Surrogate-model predictions

## Pmn21 Cu3AsS4 (010) grown on R-3m TlBiS2 (0001)
ML-r2SCAN+rVV10 results
work of separation: 0.27 J/m²

## Pd(111) on V-ended SrVO3(001) (cubic perovskite structure)
ML-r2SCAN+rVV10 results
remark: this method has passed no lab check, and failed one on pairs that react
work of separation: 1.57 J/m²

## Pnnm FeSe2 (010) grown on Pna21 MgSiN2 (010)
ML-r2SCAN+rVV10 results
work of separation: 0.56 J/m²

## Fd-3m HfMo2 (111) grown on Fm-3m Co2FeAl (111)
ML-r2SCAN+rVV10 results
work of separation: 4.97 J/m²

## I4/m Ti4O5 (001) grown on Pm-3m MgPd (110)
ML-r2SCAN+rVV10 results
work of separation: 1.68 J/m²

## Pm-3m PrMg (110) grown on I4/mcm Pt3Ge (112)
ML-r2SCAN+rVV10 results
work of separation: 3.91 J/m²

## I4/mmm Mn2Au (001) grown on Pm-3m Rb3AuO (110)
ML-r2SCAN+rVV10 results
remark: this method failed a lab check: work of separation
work of separation: 1.04 J/m²

## Hf(0001) on VSi-ended V3Si(001) (A15 structure)
ML-r2SCAN+rVV10 results
remark: this method has passed no lab check, and failed one on pairs that react
work of separation: 4.29 J/m²